Estimates for ideal, clean interfaces

surrogate r2SCAN+rVV10 run on ScPd₃ (110) [Pm3̄m] grown on CuS₂ (110) [Pa3̄] finished: ideal work of separation (W_sep) = 3.21 J/m2
surrogate r2SCAN+rVV10 run on Re (0001)/Sr-terminated SrZrO₃ (101) interface (remark: this method failed a lab check: a work of adhesion's change between two substrates) finished: separation work = 1.05 J/m2
surrogate r2SCAN+rVV10 run on LuMg (100) [Pm3̄m] grown on Zr₃O (101̄1) [R3̄c] finished: ideal work of separation (W_sep) = 2.59 J/m2
surrogate r2SCAN+rVV10 run on Cu(111) on AlF3(10−10) (rhombohedral trifluoride structure) (remark: this method failed a lab check: a work of adhesion's change between two substrates) finished: separation work = 0.23 J/m2
surrogate r2SCAN+rVV10 run on Zr₃Al₃C₅ (0001) [P6₃/mmc] grown on ZnGa₂O₄ (111) [Fd3̄m] (remark: this method failed a lab check: work of separation) finished: ideal work of separation (W_sep) = 2.62 J/m2
surrogate r2SCAN+rVV10 run on Zr₂Se (100) [Pnnm] grown on Co₂FeAl (111) [Fm3̄m] finished: ideal work of separation (W_sep) = 2.85 J/m2
surrogate r2SCAN+rVV10 run on PdSb₂ (100) [Pa3̄] grown on BaNb₄O₆ (001) [P4/mmm] finished: ideal work of separation (W_sep) = 0.81 J/m2
surrogate r2SCAN+rVV10 run on Co (0001)/V-terminated SrVO₃ (001) interface (remark: this method has passed no lab check, and failed one on pairs that react) finished: separation work = 1.97 J/m2
surrogate r2SCAN+rVV10 run on NdCd (100) [Pm3̄m] grown on SrMg₂As₂ (0001) [P3̄m1] (remark: this method failed a lab check: work of separation) finished: ideal work of separation (W_sep) = 1.32 J/m2
surrogate r2SCAN+rVV10 run on I4/mcm Cr5B3(112) on Fm-3m DyH2(111) finished: ideal work of separation (W_sep) = 3.15 J/m2
surrogate r2SCAN+rVV10 run on Ho (0001) [P6₃/mmc] grown on WB (001) [I4₁/amd] finished: ideal work of separation (W_sep) = 3.83 J/m2
surrogate r2SCAN+rVV10 run on Be(0001) on NiSi2(111) (fluorite structure) (remark: this method has passed no lab check, and failed one on pairs that react) finished: separation work = 2.1 J/m2
surrogate r2SCAN+rVV10 run on Rb₂PtCl₆ (110) [Fm3̄m] grown on Na₂O (110) [Fm3̄m] finished: ideal work of separation (W_sep) = 0.35 J/m2
surrogate r2SCAN+rVV10 run on Y₂C (0001) [R3̄m] grown on HfGe₂ (001) [Cmcm] finished: ideal work of separation (W_sep) = 2.44 J/m2
surrogate r2SCAN+rVV10 run on BaMgF₄ (010) [Cmc2₁] grown on Cu₂GeSe₃ (010) [Cc] finished: ideal work of separation (W_sep) = 0.41 J/m2
surrogate r2SCAN+rVV10 run on ThN (100) [Fm3̄m] grown on IrAs₃ (100) [Im3̄] (remark: this method failed a lab check: work of separation) finished: ideal work of separation (W_sep) = 2.18 J/m2
surrogate r2SCAN+rVV10 run on Fm-3m Au(111) on P63mc Ru7B3(0001) finished: ideal work of separation (W_sep) = 3.2 J/m2
surrogate r2SCAN+rVV10 run on Nd₂O₂S (0001) [P3̄m1] grown on CdTe (100) [F4̄3m] finished: ideal work of separation (W_sep) = 0.41 J/m2
surrogate r2SCAN+rVV10 run on Ti₃Al (101̄0) [P6₃/mmc] grown on PdGe (011) [Pnma] finished: ideal work of separation (W_sep) = 3.01 J/m2
surrogate r2SCAN+rVV10 run on TaC (100) [Fm3̄m] grown on ZnV₂O₆ (001) [C2/m] (remark: this method failed a lab check: work of separation) finished: ideal work of separation (W_sep) = 1.76 J/m2
surrogate r2SCAN+rVV10 run on Pm-3m LaSn3(100) on I4/mcm V5Si3(100) finished: ideal work of separation (W_sep) = 3.34 J/m2
surrogate r2SCAN+rVV10 run on Fm-3m NbN(100) on Fd-3m LaMg2(111) finished: ideal work of separation (W_sep) = 2.01 J/m2
surrogate r2SCAN+rVV10 run on Pnma Ir2Si(001) on Fm-3m Pd(100) finished: ideal work of separation (W_sep) = 3.73 J/m2
surrogate r2SCAN+rVV10 run on Ni₂Ge (101) [Pnma] grown on Pa (110) [I4/mmm] finished: ideal work of separation (W_sep) = 3.96 J/m2